Machine-learning estimates, not calculations

When the V_Ga-N_i pair in wurtzite GaN (space group P63mc) is calculated with ML-predicted HSE06, the binding energy for E_F pinned at the valence band's top is 3.54 eV.
When Cd on C's site next to interstitial C in 4H-SiC is calculated with ML-predicted HSE06 (remark: shallow levels aren't counted), the transition level for +3/+2 relative to the VBM is 0.09 eV.
We ran ML-predicted HSE06 on a nearest-neighbor pair of a N interstitial and Cu replacing a Si atom in diamond cubic Si and found that its binding energy of the pair in charge state -1 is 1.53 eV.
We ran surrogate HSE06 on one Al atom in place of a host Ti atom and Y substituting for Ti on neighbouring sites in rutile TiO2 and found that its binding energy (attraction positive) for Al_Ti(-1) + Y_Ti(+1) → Al_Ti–Y_Ti(0) is 0.74 eV.
When a complex of a V_C vacancy and an extra, interstitial Fe atom in cubic diamond (C) is calculated with ML-estimated HSE06 (remark: shallow levels aren't counted), the ε(+1/0) above the valence band maximum is 1.6 eV.
We ran estimated HSE06 on N on the Al sublattice in the first coordination shell of P occupying one N site in wurtzite AlN and found that its binding energy (positive if they attract) (between neutral defects) is 2.69 eV.
We ran estimated HSE06 on a complex of scandium in place of one gallium atom and yttrium replacing a gallium atom in zinc-blende GaAs and found that its binding energy at E_F = the valence band's top is -0.01 eV.
When the C_S-W_Zn complex in sphalerite (ZnS) is calculated with ML-estimated HSE06 (remark: shallow levels aren't counted), the 0/-1 level relative to the VBM is 2.54 eV.
When the first-neighbour pair formed by Li occupying one Hf site and a single Si atom replacing Hf in monoclinic HfO2 is calculated with ML-estimated HSE06 (remark: shallow levels aren't counted), the thermodynamic charge transition level (+1/0) from the valence band is 0.75 eV.
When the Se_Ru–V_Ru complex in hcp Ru is calculated with ML-predicted r2SCAN, the long-range migration barrier is 2.07 eV.
We ran ML-HSE06 on Mo on In's site next to Zn on Ga's site in In0.5Ga0.5As, with In and Ga in alternate (001) planes (the real alloy is mostly random) and found that its binding energy for Mo_In(+1) + Zn_Ga(-1) → Mo_In–Zn_Ga(0) is 0.27 eV.
When a single Br atom replacing O and Ga on the Sn sublattice on neighbouring sites in rutile SnO2 is calculated with estimated HSE06 (remark: shallow levels aren't counted), the transition level for +2/+1 relative to the VBM is 0.66 eV.
We ran ML-HSE06 on the first-neighbour pair formed by Hf on the W sublattice and C occupying one W site in 2H-WS2 and found that its reaction energy gain for C_W(-1) + Hf_W(-1) → C_W–Hf_W(-2) is 0.61 eV.
When the nearest-neighbour pair of a single O vacancy and interstitial Co in monoclinic Ga2O3 is calculated with ML-HSE06 (remark: shallow levels aren't counted), the (+2/+1) level measured from the valence band maximum is 2.59 eV.
When interstitial Cu in the 0 charge state in BN (space group F-43m) (zinc-blende) is calculated with ML-predicted r2SCAN, the rate-limiting migration barrier is 0.6 eV.
When interstitial Mn next to interstitial vanadium (V, which isn't a vacancy) in cubic Y2O3 (space group Ia-3) is calculated with ML-predicted DFT-HSE06, the binding energy of the complex for (Mn<sub>i</sub>-vanadium<sub>i</sub>)<sup>•</sup> formed from Mn<sub>i</sub><sup>×</sup> + vanadium<sub>i</sub><sup>•</sup> (positive if bound) is 0.57 eV.